Machine-learning estimates, not calculations

Q: What does ML-r2SCAN+rVV10 give for IrGe₄ (101̄0) (P3₁21)/InF₃ (011̄2) (R3̄c) (remark: this method failed a lab check: work of separation)?
A: The work of separation is 0.91 J/m².

Q: What does ML-r2SCAN+rVV10 give for Tl (0001) on top of Si-terminated A15-type V₃Si (111) (remark: this method has passed no lab check, and failed one on pairs that react)?
A: The work of separation is 1.78 J/m².

Task: estimate the ML-r2SCAN+rVV10 result for CuAu (101) (P4/mmm)/GaN (100) (F4̄3m) (remark: this method failed a lab check: work of separation).
Answer: work of separation 2.93 J/m²

Task: estimate the ML-r2SCAN+rVV10 result for WN (0001) (P6̄m2)/FeCo (110) (Pm3̄m).
Answer: work of separation 5.86 J/m²

Q: What does ML-r2SCAN+rVV10 give for MoSi₂ (110) (I4/mmm)/Er (0001) (P6₃/mmc)?
A: The work of separation is 3.55 J/m².

Q: What does ML-r2SCAN+rVV10 give for R-3m As(0001) on R-3 NiTiO3(0001) (remark: this method failed a lab check: work of separation)?
A: The work of separation is 0.68 J/m².

Task: estimate the ML-r2SCAN+rVV10 result for P63/mmc Tm(0001) on Fd-3m NdPt2(111).
Answer: work of separation 3.47 J/m²

Task: estimate the ML-r2SCAN+rVV10 result for I4/mmm ZrAl3(101) on R-3m CsICl2(10-11) (remark: this method failed a lab check: work of separation).
Answer: work of separation 1.88 J/m²

Task: estimate the ML-r2SCAN+rVV10 result for LaPd₃ (111) (Pm3̄m)/Ba₄Ta₂O₉ (0001) (P6₃/m) (remark: this method failed a lab check: work of separation).
Answer: work of separation 1.14 J/m²

Q: What does ML-r2SCAN+rVV10 give for K₂PtS₂ (011) (Immm)/ZrGeTe₄ (010) (Cmc2₁)?
A: The work of separation is 0.25 J/m².

Task: estimate the ML-r2SCAN+rVV10 result for InSb (110) (F4̄3m)/HoN (100) (Fm3̄m).
Answer: work of separation 0.55 J/m²

Task: estimate the ML-r2SCAN+rVV10 result for P63/mmc Mg(10-11) on C2/m AlNbO4(110) (remark: this method failed a lab check: work of separation).
Answer: work of separation 1.38 J/m²

Task: estimate the ML-r2SCAN+rVV10 result for CoPt (001) (P4/mmm)/ZrGe (110) (Pnma).
Answer: work of separation 3.92 J/m²

Task: estimate the ML-r2SCAN+rVV10 result for NiB (111) (Cmcm)/CdAs₂O₆ (101̄1) (P3̄1m) (remark: this method failed a lab check: work of separation).
Answer: work of separation 1.29 J/m²

Q: What does ML-r2SCAN+rVV10 give for HgCdTe₂ (100) (P4̄m2) [zincblende (110)]/NaI (100) (Fm3̄m)?
A: The work of separation is 0.23 J/m².

Q: What does ML-r2SCAN+rVV10 give for P4/mmm FePt(100) on Cmce BaSiN2(010) (remark: this method failed a lab check: work of separation)?
A: The work of separation is 0.75 J/m².

Q: What does ML-r2SCAN+rVV10 give for Mg₂SiO₄ (010) (Pnma)/Al₂TiO₅ (010) (Cmcm)?
A: The work of separation is 1.06 J/m².

Q: What does ML-r2SCAN+rVV10 give for Ba (110) on top of lithium niobate-type LiNbO₃ (112̄0) (remark: this method failed a lab check: a work of adhesion's change between two substrates)?
A: The work of separation is 1.48 J/m².

Task: estimate the ML-r2SCAN+rVV10 result for Pm-3m TmTl(100) on Cmc21 BaZnF4(110) (remark: this method failed a lab check: work of separation).
Answer: work of separation 2.57 J/m²

Task: estimate the ML-r2SCAN+rVV10 result for Zr₅Ge₃ (101̄0) (P6₃/mcm)/WN (101̄0) (P6̄m2).
Answer: work of separation 3.52 J/m²

Task: estimate the ML-r2SCAN+rVV10 result for LuIr₂ (111) (Fd3̄m)/GaGeTe (0001) (R3̄m) (remark: this method failed a lab check: work of separation).
Answer: work of separation 1.33 J/m²

Task: estimate the ML-r2SCAN+rVV10 result for Fm-3m BaTe(100) on P-31m InSiTe3(0001).
Answer: work of separation 0.37 J/m²

Q: What does ML-r2SCAN+rVV10 give for WSi₂ (101) (I4/mmm)/In₄Sn₃O₁₂ (001) (P1̄) (remark: this method failed a lab check: work of separation)?
A: The work of separation is 2.76 J/m².

Q: What does ML-r2SCAN+rVV10 give for CuAu (101) (P4/mmm)/MoO₃ (100) (Pnma) (remark: this method failed a lab check: work of separation)?
A: The work of separation is 0.62 J/m².